Surrogate-model predictions

α-quartz SiO2, Te on O's site next to a vacancy of Si
functional: ML-HSE06
pair binding energy (Te_O(0) + v_Si(-4) → Te_O–v_Si(-4)): 2.48 eV

α-Al2O3, complex of Mg substituting for Al and Sr in place of one Al atom
functional: ML-predicted HSE06
fixed-charge binding energy for Mg_Al(-1) + Sr_Al(-1) → Mg_Al–Sr_Al(-2): -0.44 eV

4H-SiC, boron replacing a silicon atom next to indium replacing a carbon atom
functional: ML-HSE06
binding energy (positive if they attract) (B_Si(0) + In_C(+2) → B_Si–In_C(+2)): 2.66 eV

orthorhombic HfO2 (hafnium oxide) [Pca21], defect pair of a K interstitial and a vanadium interstitial
functional: ML-predicted hybrid DFT (HSE06)
binding energy of the complex (energy released on pairing) for Fermi level at the host's own trapped hole's level: -0.28 eV

β-Ga2O3, P on the O site beside B replacing a Ga atom
functional: surrogate HSE06
complex binding energy, B_Ga(0) + P_O(0) → B_Ga–P_O(0): 0.91 eV

diamond cubic Si, Se at a Si site next to a Cu atom at an interstitial site
functional: estimated HSE06
binding energy (positive if they attract) (Se_Si(0) + Cu_i(0) → Se_Si–Cu_i(0)): 0.78 eV